Neither calculated nor measured, every value below is a machine-learned model's estimate of what the named method would find. Some random noise has been added.

The ML-estimated HSE result for the interstitial binding energy (relative to the existing neutral cluster and a distant neutral interstitial, positive if bound) of the complex formed when an extra B atom between lattice sites joins a single S2V defect in diamond-cubic Ge (Fd$\bar{3}$m, cubic) is about 3.23 eV.
The ML-estimated HSE pairing energy for neutral defects (isolated defects minus complex) for a pair made of fluorine replacing germanium and an interstitial aluminum atom in zinc blende Si₀.₅Ge₀.₅ (an ordered alloy) is 4.1 eV.
This section concerns Pd at an interstitial site trapped by the vacancy-dopant cluster Ga4V in diamond cubic Si (Fd-3m, #227) (remark: all defects neutral), whose incremental interstitial binding energy in ML-estimated HSE is 2.45 eV.
Note on Mo_Ge-Mo_Ge in germanium: E_bind (positive if bound) for neutral defects with ML-estimated HSE is 1.5 eV.
